Machine-learning estimates for known or invented materials (not simulated directly).

- Cu₉Zn₄Be₃Ge₄Te₂₀ in I4̄, (110)-oriented surface: ML-RPBE adsorption energy of CO by RPBE -0.61 eV
- RbBa₂IO₆ in R3̄: ML-r2SCAN meta-GGA mean lattice thermal conductivity with one isotope of each element at 300 K by the Boltzmann equation in r2SCAN 0.84 W/(m K)
- Zr₆AlSi₃Ir in P6₃/mmc: ML-r2SCAN meta-GGA bulk modulus 136 GPa
- Ca₃RuCu₂ in Cmcm: ML-r2SCAN meta-GGA shear modulus 21.6 GPa
- C₂₂H₂₂N₄AuO₄ in P1̄: ML-r2SCAN+rVV10 hole mass 11.2 m_e
- BaS in Fm3̄m, (100)-oriented surface: ML-r2SCAN meta-GGA ionization energy 4.41 eV
- Sc2TiAlO in P4/mmm: ML-r2SCAN meta-GGA bulk modulus 119 GPa
- CaMnGa₅CuRu₃ in P4/mmm: ML-r2SCAN meta-GGA plasma frequency 3.64 eV
- RaPb(BO₃)₂ in R3̄: ML-r2SCAN meta-GGA mean electron mass 0.82 m_e
- CdTe(110) covered by BaSi: ML-r2SCAN with HSE06 band edges (remark: this method failed a lab check) electron barrier -0.15 eV
- amorphous Ta52Si48 oxide: ML-r2SCAN meta-GGA (remark: a learned potential made the glass) formation energy -2.93 eV/atom
- Rb₂CaH₄(001)/SrTiO₃(110), fit 4: ML-r2SCAN+rVV10 with HSE06 band edges valence offset (film less substrate) 1.64 eV
- LaₓY₁₋ₓScO₃ (x = 0.5)–NaSbO₃ heterointerface grown on Ba₀.₅Ca₀.₅HfO₃(001): an ML model of a dielectric-dependent hybrid+SOC (remark: this method failed a lab check) hole barrier from the first layer into the second 0.39 eV
- Ag₂CdSnTeSe₃ in Cm: ML-r2SCAN+rVV10 (remark: without LO-TO splitting) top optical phonon 226 cm-1
- ScZn₇Ga₁₄Sn₇N₂₉ in Pmn2₁, temperature: 300: ML-r2SCAN meta-GGA mean lattice thermal conductivity with one isotope of each element at 300 K by the Boltzmann equation in r2SCAN 54 W/(m K)
- Mo₁₁RuSi₂₄ in P1: ML-HSE06 hybrid DFT predicted band gap 0.13 eV